## B2MgF8 (space group C2/m)
ML-r2SCAN+U results
estimated band gap: 7.71 eV

## S8H2Tl5N5O9 (space group Cmc2_1)
ML-r2SCAN+rVV10 results
estimated band gap: 2.85 eV